Surrogate-model predictions

According to surrogate r2SCAN+rVV10, the Al(111)/PdSi(011) interface (remark: this method has passed no lab check, and failed one on pairs that react) has a work of separation of 2.12 J/m².
At the surrogate r2SCAN+rVV10 level, HfIr3(110) deposited on PtSn(10-11) shows a work of separation of 3.73 J/m².
According to surrogate r2SCAN+rVV10, NiSb(10-11) deposited on Cu2ZnGeTe4(001) (remark: this method failed a lab check: work of separation) has a work of separation of 1.66 J/m².
At the surrogate r2SCAN+rVV10 level, PrH2(110) deposited on ScAs(100) shows a work of separation of 1.23 J/m².
At the surrogate r2SCAN+rVV10 level, TiGe2(010) deposited on TiB(001) shows a work of separation of 3.07 J/m².
According to surrogate r2SCAN+rVV10, TaMoN(001) deposited on BiOF(001) (remark: this method failed a lab check: work of separation) has a work of separation of 1.03 J/m².
According to surrogate r2SCAN+rVV10, YPt3(111) deposited on MgMoN2(0001) (remark: this method failed a lab check: work of separation) has a work of separation of 3.45 J/m².
According to surrogate r2SCAN+rVV10, Nb2GaC(0001) deposited on Ge4As2Te7(0001) (remark: this method failed a lab check: work of separation) has a work of separation of 2.3 J/m².
According to surrogate r2SCAN+rVV10, PtCoO2(0001) deposited on Fe3Al(100) has a work of separation of 5.91 J/m².
At the surrogate r2SCAN+rVV10 level, LaPt2(111) deposited on YIr2(111) shows a work of separation of 4.19 J/m².
At the surrogate r2SCAN+rVV10 level, P6/mmm LaGa2(10-11) on Fm-3m Li2O(111) (remark: this method failed a lab check: work of separation) shows a work of separation of 0.62 J/m².
According to surrogate r2SCAN+rVV10, Ag3Sn(001) deposited on TlInS2(10-10) (remark: this method failed a lab check: work of separation) has a work of separation of 0.55 J/m².
At the surrogate r2SCAN+rVV10 level, ZrGe(110) deposited on NbAs(103) shows a work of separation of 2.17 J/m².
According to surrogate r2SCAN+rVV10, Fd-3m NdPt2(110) on Fm-3m Mg2Ge(110) (remark: this method failed a lab check: work of separation) has a work of separation of 2.39 J/m².
According to surrogate r2SCAN+rVV10, Nb2AlC(0001) deposited on LiPd(0001) has a work of separation of 4.35 J/m².
At the surrogate r2SCAN+rVV10 level, Ti2AlC(0001) deposited on CaF2(111) (remark: this method failed a lab check: work of separation) shows a work of separation of 0.87 J/m².
At the surrogate r2SCAN+rVV10 level, Ta(100) deposited on SrCN2(01-12) (remark: this method failed a lab check: work of separation) shows a work of separation of 1.2 J/m².
At the surrogate r2SCAN+rVV10 level, Mo3Te4(01-12) deposited on K2PtCl4(201) (remark: this method failed a lab check: work of separation) shows a work of separation of 0.41 J/m².
At the surrogate r2SCAN+rVV10 level, cubic CdS(110) deposited on PbBi2S4(001) shows a work of separation of 0.54 J/m².
According to surrogate r2SCAN+rVV10, Bi2Te3(0001) deposited on Na3P(0001) has a work of separation of 0.45 J/m².
According to surrogate r2SCAN+rVV10, PdP2O6(210) deposited on La2O2Te(102) has a work of separation of 1.32 J/m².
At the surrogate r2SCAN+rVV10 level, WC(10-10) deposited on TiC(100) shows a work of separation of 3.15 J/m².
According to surrogate r2SCAN+rVV10, Pbam Y4C5(010) on P-3m1 HfSe2(0001) (remark: this method failed a lab check: work of separation) has a work of separation of 1.39 J/m².
According to surrogate r2SCAN+rVV10, Pm-3n W(111) on P63/mmc Pm(0001) has a work of separation of 3.78 J/m².
At the surrogate r2SCAN+rVV10 level, MoP(10-10) deposited on LaZn(100) shows a work of separation of 3.25 J/m².
At the surrogate r2SCAN+rVV10 level, the In(101)/CaWO4(001) interface (remark: this method failed a lab check: a work of adhesion's change between two substrates) shows a work of separation of 0.36 J/m².
According to surrogate r2SCAN+rVV10, Fm-3m LaSe(100) on Pa-3 RuTe2(100) (remark: this method failed a lab check: work of separation) has a work of separation of 1.25 J/m².
According to surrogate r2SCAN+rVV10, VB2(10-11) deposited on SrZnO2(001) (remark: this method failed a lab check: work of separation) has a work of separation of 1.57 J/m².
According to surrogate r2SCAN+rVV10, Ba3Nb2O8(01-12) deposited on Mg2Sn(110) has a work of separation of 0.76 J/m².
At the surrogate r2SCAN+rVV10 level, RbCaF3(100) deposited on LuNbO4(110) shows a work of separation of 1.22 J/m².
According to surrogate r2SCAN+rVV10, Nb5Se4(110) deposited on Ni3Si(110) has a work of separation of 2.45 J/m².
According to surrogate r2SCAN+rVV10, fcc Co(110) deposited on Ta2C(0001) has a work of separation of 4.88 J/m².